Surrogate-model predictions

the interface between Sr (001) and NiGe (111) was studied in ML-predicted r2SCAN+rVV10 (remark: this method has passed no lab check, and failed one on pairs that react), where its work of separation equals 1.8 J/m². the HoAuSn (110) (F-43m)/ZnS (110) (F-43m) interface was studied in ML-predicted r2SCAN+rVV10, where its work of separation equals 1.16 J/m².